# Values estimated by a neural network for known or invented materials (not calculations)

Crystal, Space group, Method, Remark, Result
thallium indium diselenide, #140, ML-r2SCAN and r2SCAN+rVV10, -, electronic permittivity 8.7
KMo2O8Tl3(10-10) surface, #186, ML-r²SCAN, -, ionization potential 5.95 eV
ScNi/InP (110) stack, -, ML-r2SCAN with HSE06 band edges, this method failed a lab check, electron barrier 0.14 eV
GaNiRhZr, #119, ML-r²SCAN, -, predicted band gap 0.00 eV